These calculated values have been blurred a little, so none is exact.

[approximate HSE06] The complex binding energy (energy released on pairing) for Fermi energy at the valence band edge for Mg on In's site next to Sn on In's site in zinc-blende InP (F-43m) is 0.2 eV.
Method: approximate HSE06; property: E$_{mig}$ along [0 1 0]; structure: interstitial nickel ($\mathrm{Ni_{i}}$) diffusion in β-gallium(III) oxide (charge state +1, unpaired electrons: 1); value: about 0.4 eV.
In the case of calcium substituting for aluminum adjacent to a hydrogen interstitial in aluminum nitride (AlN), the complex binding energy (energy released on pairing) for Fermi energy at the valence band edge from approximate HSE06 is 0.18 eV.
As for a CdBr$_2$/PbI$_2$ van der Waals heterostructure (remark: this method failed a lab check: barrier for holes), the ΔE$_v$ (PbI$_2$ relative to CdBr$_2$) with approximate r2SCAN+rVV10 with HSE06 band edges comes out at about 1.5 eV.
For the upper bound on the 3D migration barrier for interstitial argon ($\mathrm{Ar_{i}}$) diffusion in tetragonal STO (charge state 0), the approximate r2SCAN value is 1.31 eV.
In the approximate r2SCAN (VASP, relaxed) description of Ga for Si in plane 1 (site 1, with 2 Ti, 2 Ge and 1 Si as neighbours) at a contact of amorphous Ti0.50(Si,Ge)0.50 on Si0.5Ge0.5, sample 10, the shift in the Schottky barrier for electrons is about 0.00 eV.
The (4-/2-) charge transition level above the VBM for an oxygen interstitial adjacent to an oxygen interstitial in cubic yttria (No. 206) (remark: O_i–O_i(-4) is lower with its parts further apart), according to approximate PBE0, is 2.8 eV.
As for the InAlP (81.25% In)–In$_{0.75}$Al$_{0.25}$As$_{0.9375}$P$_{0.0625}$ heterointerface, strained to InP (001), the ΔE$_c$ (In$_{0.75}$Al$_{0.25}$As$_{0.9375}$P$_{0.0625}$ relative to In$_{0.8125}$Al$_{0.1875}$P) with approximate HSE06+SOC comes out at about -0.45 eV.
Approximate r2SCAN puts the GB segregation energy at the energetically preferred site for the P impurity in HCP Co at T = 800 K at about -0.14 eV.
Note on a WS$_2$/BiTeBr van der Waals heterostructure: ΔE$_c$ (WS$_2$ relative to BiTeBr) with approximate r2SCAN+rVV10 with HSE06 band edges is 1.75 eV.
Evaluating the complex binding energy (energy released on pairing) for neutral pair from neutral constituents for a vacancy adjacent to a fluorine interstitial in silicon (Si) with approximate HSE06 gives 3.06 eV.
The approximate HSE06+SOC data give the shift in the Schottky barrier for electrons for the Se-for-Si substitution in layer 1 of a-Ti$_{0.50}$(Si,Ge)0.50/Si$_{0.5}$Ge$_{0.5}$ interface sample 11 (site 1, NN: 2 Ge + 2 Si) as about -0.3 eV.
Approximate r2SCAN predicts the energy of segregation to the interface from within GaAs for B in place of Al or Ga at the interface of AlAs on GaAs(001) (0.78×10¹⁴ per cm²) to be 0.0 eV.
Within the approximate r2SCAN+rVV10 with HSE06 band edges approximation, the Schottky barrier to the conduction band for a BiTi$_8$O$_7$ (010) (Cmmm) contact on RuAl$_2$ (001) (Fddd) (remark: this method failed a lab check: a barrier's change between two metals on one substrate) takes the value 0.35 eV.
For reference, the approximate r2SCAN (VASP, relaxed) shift in the Schottky barrier for electrons for the P-for-Si substitution in layer 3 of a-Ti$_{0.50}$(Si,Ge)0.50/Si$_{0.5}$Ge$_{0.5}$ interface sample 9 (site 2, NN: 2 Ge + 2 Si) is about -0.32 eV.
In this work, the complex binding energy (energy released on pairing) for neutral pair from neutral constituents for silicon substituting for boron adjacent to silicon substituting for boron in cubic boron nitride at the approximate HSE06 level is about 2.0 eV.
The entry for F-43m GaN(100) on P4/nmm AcOBr(001) records the approximate r2SCAN+rVV10 ideal work of separation (W$_{sep}$) as 1.8 J/m².
If you need the (0 0 1) in-plane migration barrier for interstitial silver ($\mathrm{Ag_{i}}$) diffusion in hexagonal lanthana (charge state +1), approximate r2SCAN gives about 0.7 eV.
